{"compound": "Hf3BiAs2", "space_group": "Immm", "method": "ML-r2SCAN+rVV10", "B [GPa]": 109}
{"compound": "CaSc8Rh4", "space_group": "C2/m, #12", "method": "ML-r2SCAN", "B [GPa]": 64}
{"compound": "La2ScIn3", "space_group": "P4/mmm, #123", "method": "ML-r2SCAN", "B [GPa]": 56}
{"compound": "Ba5In2", "space_group": "Ibam, #72", "method": "ML-r2SCAN", "B [GPa]": 16}
{"compound": "Fe5Ga2Ge", "space_group": "I4/mmm, #139", "method": "ML-r2SCAN", "B [GPa]": 139}
{"compound": "Ti3VFe10PtW", "space_group": "R3m, #160", "method": "ML-r2SCAN", "B [GPa]": 160}
{"compound": "Ta6PtAl", "space_group": "Pm-3, #200", "method": "ML-r2SCAN", "B [GPa]": 219}
{"compound": "TaRuGeN", "space_group": "P4/nmm, #129", "method": "ML-r2SCAN", "B [GPa]": 225}
{"compound": "YSiO", "space_group": "R-3m, #166", "method": "ML-r2SCAN", "B [GPa]": 114}
{"compound": "CrMnRh6", "space_group": "P4/mmm", "method": "ML-r2SCAN", "B [GPa]": 234}
{"compound": "ordered Cu2Sn0.5Ge0.5N", "space_group": "P-6m2, #187", "method": "ML-r2SCAN", "B [GPa]": 121}
{"compound": "Y6Ni5Pd", "space_group": "Cmmm, #65", "method": "ML-r2SCAN", "B [GPa]": 89}